Task: estimate the ML-r²SCAN result for the (100) surface of ScReB4 (P-421m).
Answer: surface formation energy 2.8 J m⁻²

Q: What does ML-HSE06 give for BaGeAu2Se3S (P21/c)?
A: The optical dielectric constant is 6.5.

Task: estimate the ML model of a dielectric-dependent hybrid+SOC result for the PbSnO3–AgNbO3 heterointerface, (001) orientation, at the in-plane lattice constant of SrTiO3 (remark: this method failed a lab check).
Answer: conduction-band offset (AgNbO3 minus PbSnO3) -0.7 eV

Task: estimate the ML-r2SCAN+rVV10 result for a-Co14Te59S27 (at.%) (remark: a learned potential made the glass).
Answer: Young's modulus (Y) 23 GPa

Q: What does ML-r²SCAN give for ZrC/ZnS(001)?
A: The areal energy density of the interface is -0.2 J m⁻².

Task: estimate the ML-r²SCAN result for Co3Ga (Pmmn, No. 59).
Answer: bulk resistivity at room temperature 13 μΩ-cm

Q: What does ML-HSE06 give for a Si_As center in AuAsO4 (C2/c, No. 15) (remark: further charges may be stable)?
A: The (+/0) thermodynamic transition level above the valence band edge is 0.2 eV.

Q: What does ML-r²SCAN give for Ga6BiPd (Pm-3)?
A: The G-modulus is 19 GPa.